# Learned estimates of DFT results for real and hypothetical materials (not first-principles results)

ML-r²SCAN gives the (10-10) surface of Ga3PdAg2 [P-3m1] a vacuum work function of 4.4 eV.
ML-r²SCAN gives a (012) slab of NiFeAl₂ [#47] a vacuum work function of 4.6 eV.
ML-r²SCAN gives the (101) surface of Ta2PdC [P21/m] a vacuum work function of 4.3 eV.
ML-r²SCAN gives the (001) surface of CoCuAl3 [Cmcm] a vacuum work function of 4.5 eV.